Machine-learning estimates for real and hypothetical materials (not simulated directly):

| Formula | Space group | Case | Method | Remark | Result |
|---|---|---|---|---|---|
| Ga$_{0.125}$In$_{0.875}$As/Al$_{0.1875}$In$_{0.8125}$As heterostructure, strained to AlSb (001) | - | - | ML-HSE06 + spin-orbit coupling | this method failed a lab check | conduction-band edge of In$_{0.8125}$Al$_{0.1875}$As above that of In$_{0.875}$Ga$_{0.125}$As 0.25 eV |
| amorphous SiO$_{2}$–HfO$_{2}$ dielectric stack incorporating an interlayer of boron oxide | - | - | ML-r2SCAN meta-GGA | a learned potential made the glass; this method failed a lab check; the HfO2 is largely crystalline | threshold voltage shift -0.140 V |
| Pm-3m TmAu(110) on R-3m RbPrSe2(10-14), fit 3 | - | - | ML-r2SCAN+rVV10 | this method failed a lab check | work of separation W$_{sep}$ 0.92 J m-2 |
| As$_{2}$Te$_{3}$(100) (C2/m) deposited on BiOF(001) (P4/nmm) | - | - | ML-r2SCAN+rVV10 | this method failed a lab check | work of separation W$_{sep}$ 0.29 J m-2 |
| FeCo$_{6}$Al$_{3}$ | P2$_{1}$/m | (1 0 0)-oriented surface | ML-RPBE | - | ΔE_OH* (RPBE) -0.41 eV |
| a-Se$_{0.66}$Te$_{0.15}$Ge$_{0.11}$Si$_{0.08}$ | - | - | ML-r2SCAN+D3 | a learned potential made the glass | predicted band gap (tail states excluded) 1.55 eV |
| Ca3In | Pmmn | (001) surface | ML-r2SCAN meta-GGA | - | F adsorption energy (r2SCAN) -3.36 eV |
| Cu2CdGeSeS3 | Cm | As interstitial (As_{i}) | an ML model of the study of a defect (r2SCAN, against HSE06's band edges) | further charges may be stable | mid-gap defect formation energy in the most favourable chemical-potential limit 3.02 eV |
| Mg$_{2}$HgAs$_{6}$ | C2/c | (1 1 0)-oriented surface, from the bulk band edges | ML-r2SCAN meta-GGA | - | valence band maximum below the vacuum level 4.79 eV |
| Pd$_{4}$Cu$_{3}$Al$_{2}$ | I4/mmm | - | ML-r2SCAN meta-GGA | - | plasma frequency 6.06 eV |
| NbAu$_{2}$(11$\bar{2}$0) (P6/mmm) deposited on FeSi(110) (P2$_{1}$3) | - | - | ML-r2SCAN+rVV10 | this method failed a lab check | work of separation W$_{sep}$ 3.86 J m-2 |
| ordered K$_{0.25}$Rb$_{0.75}$CuPS$_{4}$ | P422 | - | ML-r2SCAN+rVV10 | - | mean κ$_{lat}$ at 300 K with no phonon–isotope scattering (r2SCAN phonon BTE) 0.50 W/mK |
| W$_{3}$Te$_{2}$Se$_{4}$ | Cm | (0 0 1)-oriented surface, from the bulk band edges | ML-r2SCAN+rVV10 | - | valence band maximum below the vacuum level 4.93 eV |
| Y$_{4}$HgS$_{3}$ | I4/mmm | - | ML-r2SCAN meta-GGA | - | formation energy -1.87 eV per atom |
| ML WSi$_{2}$N$_{4}$ in contact with Ga(010) | - | - | ML-r2SCAN+rVV10 | - | unrelaxed W$_{sep}$ 0.26 J m-2 |
| WYIr$_{2}$ | I4/mmm | - | ML-r2SCAN meta-GGA | - | formation energy -0.42 eV per atom |
| Zn8PdAl15O32 | C2/m | - | ML-r2SCAN meta-GGA | - | formation energy -2.76 eV per atom |
| Y3Ni4In7 | C2/m | - | ML-r2SCAN meta-GGA | - | plasma frequency 3.44 eV |
| Ca$_{2}$Hg(BO$_{3}$)$_{2}$ | C2/m | - | ML-r2SCAN0 | without LO-TO splitting | highest Γ-point phonon frequency 1356 cm^-1 |
| Ag$_{2}$HgGeSe$_{4}$ | Pmn2$_{1}$ | diffusion of interstitial Ag, path: the easiest | ML-r2SCAN+rVV10 on a learned potential's paths | - | migration energy barrier 0.20 eV |
| Bi$_{2}$MnTe$_{3}$ | Amm2 | - | ML-HSE06 with spin-orbit coupling | - | predicted energy gap 0.07 eV |
| CaAl2Se4 | Fddd | (112) surface | ML-RPBE | - | RPBE ΔE$_{ads}$(*S) 0.23 eV |
| La$_{3}$Al$_{3}$ReTcO$_{16}$ | Cmmm | (1 0 0)-oriented surface | ML-r2SCAN meta-GGA | - | valence band maximum below the vacuum level 6.51 eV |
| LaAlO$_{3}$/KNb$_{0.25}$Ta$_{0.75}$O$_{3}$ heterostructure, strained to LaGaO$_{3}$ (001) | - | - | an ML model of a dielectric-dependent hybrid + spin-orbit coupling | this method failed a lab check | valence-band edge of LaAlO$_{3}$ above that of KTa$_{0.75}$Nb$_{0.25}$O$_{3}$ 0.15 eV |